Key facts about Fe<sub>2</sub>La
• ML-estimated Young's modulus E: 101 GPa